Throughout this document, values are a machine-learned model's estimates of what the named functional would produce, not calculations or measurements. Some random noise has been added.

For the interface between In(101) and VB(111) (CrB structure) containing Zr at an areal density of 6.9 nm^-2 (remark: not checked against measurements), ML-predicted r2SCAN gives the relaxed separation work (lower of the values for leaving the impurity on the film or on the substrate) as about 2.5 J/m².
ML-predicted r2SCAN+rVV10 | Rh(111)/VN(001) (rock salt structure) with 5.4e14 Cl atoms per square centimetre between film and substrate (remark: this method has passed no lab check, and failed one on pairs that react) | separation energy per unit area (after relaxation, impurity kept on the side that minimizes the energy) | about 0.8 J/m2
If ML-predicted r2SCAN is used for Sb(0001) on C-ended W2C(110) (ζ-Fe2N structure) with C at a dose of 7.5e14 cm^-2 trapped beneath the film (remark: not checked against measurements), the resulting work of separation (relaxed, with the impurity staying on whichever surface gives the lower energy) is 0.25 J/m2.
What does ML-predicted r2SCAN+rVV10 give for the relaxed adhesion energy (work per area to split the interface, minimized over which surface keeps the impurity) of Sn(100) on Al-ended 211 MAX-type V2AlC(0001) with 1.2e15 C atoms per square centimetre between them (remark: this method has passed no lab check, and failed one on pairs that react)? 0.64 J/m².
